Surrogate-model predictions for known or invented materials (not first-principles results):

ML-r²SCAN+rVV10 with HSE06 band edges run on PbS(100) [Fm-3m]/RbDyO₂(0001) [R-3m] (remark: 4f levels left out) finished: valence-band offset (PbS minus RbDyO₂) = -0.47 eV
ML-r²SCAN run on MnGa in P4/mmm, Ga–Mn antisite pair, charge: 0 finished: site-exchange energy for two neighboring atoms = 1.22 eV
ML-r²SCAN run on GaWB in Pnma, (111) surface finished: DFT-r2SCAN adsorption energy of atomic fluorine = -1.30 eV
ML-r²SCAN+rVV10 run on ZrW glass (atomic ratio Zr:W = 71:29, ρ = 2.518 g/cm³) (remark: a learned potential made the glass) finished: formation energy = 0.33 eV atom⁻¹
ML-r²SCAN run on amorphous SiO₂/HfO₂ with a mixed-oxide dipole layer (75% Be, 25% Pr) (remark: a learned potential made the glass; this method failed a lab check; the HfO2 is largely crystalline) finished: Vth change = -0.154 V
an ML model of a dielectric-dependent hybrid with spin–orbit coupling run on β-AlInₓGa₁₋ₓO₃ (x = 0.5)/β-(InₓGa₁₋ₓ)₂O₃ (x = 0.125) interface, strained to β-Al₁.₅In₀.₅O₃ (010) (remark: this method failed a lab check) finished: valence-band offset (β-AlIn₀.₅Ga₀.₅O₃ minus β-In₀.₂₅Ga₁.₇₅O₃) = -0.01 eV
ML-r²SCAN+rVV10 run on amorphous Al53Ta32Si15 oxide (remark: a learned potential made the glass) finished: mass per unit volume = 4.88 g/cc
ML-r²SCAN run on La₂P₂Te in C2/c finished: static dielectric constant κ = 21.1
ML-r²SCAN run on Ca7Y4Ge6 in C2/m finished: elastic shear modulus = 31.5 GPa
ML-r²SCAN run on Mn₂SiO₅ in C2/c, (20-1) surface finished: E_vac − E_VBM = 6.45 eV
ML-r²SCAN+rVV10 with HSE06 band edges run on ML PbI₂/Bi(01-12) interface (remark: this method failed a lab check) finished: Schottky barrier height for electrons = -0.09 eV
ML-r²SCAN run on Sr₂Ti₄O₉F₂ in C2/m finished: hole effective mass mh* = 4.6 m_0
ML-RPBE run on Ni2GaSi in P21, (001) surface finished: CH₃ adsorption energy (RPBE) = 0.82 eV
ML-r²SCAN with HSE06 band edges run on BaLaMgTaO₆ in Pc, Zn_La (remark: further charges may be stable) finished: charge-state transition level (0/-) referenced to the VBM = 1.08 eV
ML-r²SCAN, from the Fermi surface run on Y₄Ir₃Ge in Pmm2 finished: average Drude plasma frequency = 2.87 eV
ML-GGA-PBEsol run on V₂CH in P-3m1 finished: elastic shear modulus = 150 GPa